ML-r²SCAN gives an Al2 Ge2 Sr1(110) slab (I4/mmm) a work function of 3.63 eV.
ML-r²SCAN+rVV10 predicts that amorphous ZnO-TiO2-Ga2O3 (molar ratio 43:40.7:16.3) (remark: a learned potential made the glass) has a formation energy of -2.41 eV/atom.
ML-r²SCAN gives NaPbIrI6 (sodium lead iridium iodide) (P312) a hole mass of 1.84 m_e.
ML-r²SCAN+rVV10 predicts that amorphous Ti89Pb11 oxide (remark: a learned potential made the glass) has a formation energy of -3.16 eV/atom.